Source of all values: a machine-learned model estimating the named method's output, not calculations or measurements. Some random noise has been added.

We consider Au(111) on B-terminated W₂B(001) with chromium at an areal density of 7.6 nm^-2 where the two meet (remark: this method has passed no lab check, and failed one on pairs that react), for which the estimated r2SCAN+rVV10 work of adhesion (energy per area to part the interface into relaxed surfaces, leaving the impurity where the energy is lower) is 3.3 J/m2.
At the estimated HSE06 level, the pairing energy (neutral pair from neutral constituents, positive means attraction) for a Sb_O-P_O pair in bromellite (BeO) is about 2.4 eV.
The estimated r2SCAN result for the interfacial work of separation of the interface between Co(0001) and BaO(001) containing carbon impurities at 3.9e14 cm⁻² (remark: not checked against measurements) is about 1.6 J/m2.
The short answer is that the estimated HSE06 binding energy for neutral pair from neutral constituents (energy cost of separating the pair) for the N–Zr complex (N(i)–Zr(i)) in rock-salt MgO is about 7.7 eV.
When the Ag(111)/TaN-terminated Ta₂N(1̄21̄1) stack with 2.9e14 sulfur atoms per square centimetre between the layers (remark: not checked against measurements) is treated with estimated r2SCAN, the interfacial work of separation is 1.0 J/m2.
In estimated HSE06, the binding energy (positive if they attract) (between neutral defects) associated with a defect pair of N incorporated on the As sublattice and a B vacancy (N_As–V_B) in zinc-blende boron monoarsenide is 2.2 eV.
In this work, the complex binding energy (neutral defects, positive if bound) for the B_i-Fe_i associate in zincblende SiGe (long-range-ordered alloy) at the estimated HSE06 level is about 2.4 eV.
Turning to a nearest-neighbor C$_{Si}$–Hf$_{Si}$ pair in Si, the estimated HSE06 binding energy (positive if they attract) (between neutral defects) amounts to 1.7 eV.
For a system consisting of a pair made of antimony substituting for oxygen and zirconium substituting for indium in InGaZnO₄ (P2/m, ordered arrangement of the alloy atoms), the estimated HSE06 E_bind (neutral defects, isolated defects minus complex) is 0.6 eV.
When a complex of one vacancy and one Zn and two S on adjoining lattice sites in diamond cubic silicon (Fd-3m) (remark: all defects neutral) is treated with estimated HSE06, the overall binding energy is 7.4 eV.
